Cr2 S10 Si4 Ti1 (space group Pbam) was studied in ML-HSE06, on the structure from r2SCAN+rVV10, where its high-frequency dielectric constant (HSE06) equals 6.87.
Na1 O1 Tl1 (space group Pbam) was studied in ML-HSE06, where its electronic dielectric constant equals 5.72.
K4 O4 Pt1 (space group C2/m) was studied in ML-r²SCAN, where its electronic dielectric constant equals 3.91.
Ba10 Mo3 S12 Se4 (space group Pmn21) was studied in ML-r²SCAN, where its electronic contribution to the dielectric constant from r2SCAN equals 5.73.